Predictions of a model fitted to DFT for known or invented materials:

* YTaO4(001) deposited on SrTiO3(110): ML-r2SCAN+rVV10 (remark: this method failed a lab check) work of separation 1.77 J m⁻²
* SrTi0.25Hf0.75O3/PbSnO3, (001) orientation, at the in-plane lattice constant of PbSnO3: an ML model of a dielectric-dependent hybrid + SOC (remark: this method failed a lab check) barrier height for electrons going from the first layer to the second layer -0.94 eV
* tetragonal BaTiO3(110) covered by NdPdBi(110): ML-r2SCAN+rVV10 with HSE06 band edges (remark: 4f levels left out) barrier height for holes going from the film to the substrate 3.47 eV
* cobalt hafnium telluride (CoHf3Te6) (#148): ML-r2SCAN meta-GGA estimated E_gap 0.00 eV
* Al0.6875Ga0.3125As0.4375P0.1875Sb0.375/In0.0625Al0.8125Ga0.125As0.4375P0.5625 on GaAs(001): ML-HSE06 + SOC (remark: this method failed a lab check) barrier height for holes going from the first layer to the second layer 0.86 eV
* LaAl0.5Sc0.5O3/Sr0.5Ca0.5Sn0.25Ti0.75O3 on YInO3(001): an ML model of a dielectric-dependent hybrid + SOC (remark: this method failed a lab check) barrier height for holes going from the first layer to the second layer -0.03 eV
* niobium monoboride (#62), B–Nb antisite pair, charge: 0: ML-r2SCAN meta-GGA E_f (close antisite pair) 10.55 eV
* AcOCl (P4/nmm): ML-HSE06 hybrid DFT estimated E_gap 5.83 eV
* YGe deposited on AlN(000-1): ML-r2SCAN meta-GGA interface energy 1.82 J m⁻²
* Y3TaCu3BiO11 (#62): ML-r2SCAN meta-GGA static εr 29.1
* aluminum indium antimonide (Al2InSb3) (#129): ML-HSEsol static εr 13.0
* silver niobium fluoride (AgNbF6) (#12): ML-r2SCAN meta-GGA shear modulus 5.0 GPa
* Hg4CdTeSe4 (#119), neutral Se vacancy (VSe), Se-rich chemical potentials: ML-r2SCAN+rVV10 defect formation enthalpy ΔHf 1.47 eV
* Ca2WO5 (C2/m): ML-r2SCAN+U optical dielectric constant 3.14
* ZrNi3 on c-BN(110): ML-r2SCAN with HSE06 band edges (remark: this method failed a lab check) n-type Schottky barrier 2.96 eV
* Ca(111) coating on YOF(0001): ML-r2SCAN+rVV10 with HSE06 band edges n-type Schottky barrier 1.18 eV
* ReO3 deposited on diamond(001): ML-r2SCAN with HSE06 band edges (remark: this method failed a lab check) n-type Schottky barrier 3.84 eV
* intermetallic Mg3ZrFeNi (#216): ML-r2SCAN meta-GGA shear modulus 45.1 GPa
* CuCoF3 (Pmn21): ML-r2SCAN+U (remark: without LO-TO splitting) highest optical phonon frequency at Γ 482 cm-1
* thallium strontium calcium bromide (Tl2SrCaBr6) (#65): ML-r2SCAN+rVV10 effective mass of holes 1.29 m₀
* InGaSb2(100) [zincblende (110)] covered by HfS3(001): ML-r2SCAN+rVV10 with HSE06 band edges barrier height for holes going from the film to the substrate -1.84 eV
* a-As5Te3Se2: ML-r2SCAN+rVV10 (remark: a learned potential made the glass) Young's modulus E 18.6 GPa
* intermetallic IrAg3 (#194): ML-r2SCAN meta-GGA formation enthalpy 0.24 eV per atom
* amorphous Si0.7Zr0.3O1.45N0.36 on 1L MoTe2: ML-r2SCAN with hybrid band edges (remark: a learned potential made the glass; this method failed a lab check) barrier height for electrons going from the semiconductor to the insulator 1.51 eV